Machine-learning estimates, not calculations

HfO2 (space group Pca21), In on Hf's site next to interstitial O; ML-estimated hybrid DFT (HSE06); pair binding energy (positive means attraction) for In_Hf[1-] + Oᵢ[2-] → (In_Hf–Oᵢ)[3-]: -0.04 eV